Wherever a method is named below, the value is a machine-learned estimate of what it would give, not a calculation or measurement. Some random noise has been added.

ML-predicted HSE06 binding energy (positive if they attract) (between neutral defects) for a pair made of Cl at an interstitial site and F at an interstitial site in diamond-cubic Ge (No. 227): about 1.3 eV.
If ML-predicted r2SCAN is used for silicon on the Ge sublattice sitting between the Lu0.8Nb0.2O1.7 film and the Ge(001) surface (remark: an idealized interface; a learned potential made the glass), the resulting dopant segregation energy (positive if the dopant prefers the semiconductor interior to every interface site) is -1.7 eV.
When La on W's site next to Sb on W's site in 2H-WSe2 (P63/mmc) is treated with ML-predicted HSE06, the binding energy (positive if they attract) (between neutral defects) is about 0.7 eV.
The ML-predicted r2SCAN prediction for the energy of segregation (dopant at the optimal interface site minus dopant in the semiconductor) of the V/Ge(001) heterointerface hosting a single gold interstitial (remark: an idealized interface) is -2.7 eV.
ML-predicted r2SCAN | the palladium interstitial at the plane of contact between MoN and Si(001) (remark: an idealized interface) | segregation energy (negative when the best interface site is more stable than a site inside the semiconductor) | -2.00 eV
Our ML-predicted r2SCAN estimate of the work of adhesion (energy per area to part the interface into relaxed surfaces, leaving the impurity where the energy is lower) for Ag(111) on W-terminated WC(0001) with an amount of chlorine equivalent to 1 ML between them (remark: not checked against measurements) is about 1.2 J/m^2.
The value we adopt for the ML-predicted HSE06 E_bind for neutral defects (energy cost of separating the pair) of the Mo(i)-W(i) associate in tetragonal SnO is about 0.3 eV.
